Surrogate-model predictions

- La2O3, Si(i) with charge +2, hexagonal: ML-predicted r2SCAN migration barrier 1.64 eV
- GaSb (space group F-43m), Sr substituting Ga and migrating via a Ga vacancy carrying total charge +2, zinc-blende: estimated HSE06 activation energy for migration 2.02 eV
- 3C-SiC, Si-site Ru with an adjacent Si vacancy in the +1 charge state: ML-HSE06 activation energy for migration 5.1 eV
- ZnTe, C atom at an interstitial site, q = 0, zinc-blende: estimated r2SCAN energy barrier for diffusion (excluding formation) 0.56 eV
- Si2N2O, C interstitial in the +2 charge state, orthorhombic: estimated r2SCAN migration enthalpy 1.35 eV
- CaF2 (space group Fm-3m), Mo migration by the interstitial mechanism, fluorite-type, charge +2: ML-r2SCAN migration barrier 2.14 eV
- ZrO2 (space group P42/nmc), Se interstitial in the -2 charge state, tetragonal: surrogate r2SCAN migration energy 1.32 eV
- bixbyite Y2O3, Cl_O bound to a nearest-neighbour O vacancy in the +1 charge state: estimated HSE06 migration barrier 2.88 eV